Estimated by a model fitted to DFT

P63/mmc Hf(10-10) on I41/a BaMoO4(101) by ML-estimated r²SCAN+rVV10 (remark: this method failed a lab check: work of separation) → work per unit area to separate the interface into two free surfaces 1.65 J m-2
hexagonal CdS (0001)B on RbTbSe2 (0001) by ML-estimated r²SCAN+rVV10 → work per unit area to separate the interface into two free surfaces 0.56 J m-2
Ru7B3 (11-20) on Co2AlSi2 (11-20) by ML-estimated r²SCAN+rVV10 → work per unit area to separate the interface into two free surfaces 4.5 J m-2
Ni3S2 (10-11) on CuAu3 (100) by ML-estimated r²SCAN+rVV10 → work per unit area to separate the interface into two free surfaces 2.08 J m-2